Estimates, from a fitted model

# ML-estimated lattice constant [Å]; ML-estimated thermal conductivity [W/(m K)]; ML-estimated Debye temperature [K]; ML-estimated formation enthalpy [eV/atom]
lanthanum yttrium zirconium oxide La₁.₉₂Y₀.₀₈Zr₂O₇ (Fd3̄m, #227), 11.19 1.87 515 -3.87
Ca₂FeC₆N₆ (P3̄, #147), 8.00 3.03 341 -0.28
YHoAs₂O₈ (I4₁/amd, #141), 7.13 8.1 450 -2.70
platinum rhodium arsenide Pt₀.₉₇Rh₀.₀₃As₂ (Pa3̄, #205), 6.130 12.7 365 -0.60
lanthanum aluminum cobalt selenide La₃AlCoSe₇ (P6₃, #173), 10.55 0.96 227 -1.71
holmium iridium germanide HoIr₂Ge₂ (P4/nmm, #129), 4.134 14.6 240 -0.80
Li₈N₂O (I4₁md, #109), 4.952 3.88 732 -0.85
Ta-Fe-Y compound TaFeY (P6₃/mmc, #194), 5.665 5.1 259 -0.06
barium aluminum hydride Ba₂AlH₆ (Fm3̄m, #225), 7.70 4.76 305 -0.49
Fm-3m PbS0.6O0.4, 5.808 1.58 178 -0.75
P4/mmm GdGa5Co, 4.221 32.8 352 -0.46
Ca₇Ni(GeO₆)₂ (R3̄c, #167), 8.36 2.45 507 -2.82
cesium magnesium iron fluoride Cs₂MgFeF₆ (R3̄m, #166), 6.51 1.48 307 -3.14
R-3m Pd3Se2N2, 6.088 9.2 223 0.05
Fm-3m TiMn2Si, 5.765 13.5 573 -0.53
Ca₃InNO₃ (P6₃/mmc, #194), 4.139 3.90 496 -2.36
Ca₈Bi₄H₂O (I4/mmm, #139), 4.690 1.36 234 -1.24
Ba₅As₅O₁₄ (P3̄m1, #164), 6.202 2.00 287 -2.40
tantalum rhodium selenide Ta₄RhSe₈ (F4̄3m, #216), 8.14 1.75 220 -0.88
ZnS₀.₂O₀.₈ (P6₃mc, #186), 3.528 11.8 397 -1.64
GaPPd₅ (P4/mmm, #123), 3.861 35.5 330 -0.56
P-62m TaYbS, 4.569 5.3 248 -1.30
R-3c Ca3BRhO6, 9.26 2.49 502 -2.74
Fd-3m SiIr2Au20, 8.36 29.7 154 0.07
cesium bismuth selenide Cs₃BiSe₃ (P2₁3, #198), 11.76 0.419 113 -1.10
I41/amd MoGeO4, 6.32 8.7 593 -1.97
Sr₂ZnGe₂S₇ (P4̄2₁m, #113), 9.03 1.15 286 -1.27
I41/acd GdAsS4, 9.69 1.85 254 -1.03
Cu₃NF₃ (Pm3̄m, #221), 7.74 1.20 226 -0.96
P-43n NGe, 4.416 47.7 455 -0.14
Ni₃O₆W (R3, #146), 5.238 5.2 478 -1.65
Sc-Cd-Ir compound Sc₄CdIr (F4̄3m, #216), 11.63 1.82 283 -0.58